Neural-network predictions for materials that may not exist:

Calculations on a ZrCr2/CdTe(001) Schottky junction with ML-r2SCAN with HSE06 band edges (remark: this method failed a lab check) yield an Ec − EF at the interface of 0.39 eV. With ML-r2SCAN with HSE06 band edges, we obtain for ZrIr3 on AlGaN2(0001) (remark: this method failed a lab check) an Ec − EF at the interface of 2.00 eV. Calculations on a RuB2/6H-SiC(0001) Schottky junction with ML-r2SCAN with HSE06 band edges (remark: this method failed a lab check) yield an Ec − EF at the interface of 1.32 eV. With ML-r2SCAN with HSE06 band edges, we obtain for an YGe/InP(110) Schottky junction (remark: this method failed a lab check) an Ec − EF at the interface of 0.17 eV.